Within ML-r2SCAN, Pr2Ti2O5Se2 [I4/mmm] is found to have a conduction-band effective mass of 0.90 m_0.

The (10-17) surface of MgZrTi3S8 [R-3m] was studied in ML-r2SCAN+D4, where its work function Φ equals 5.03 eV.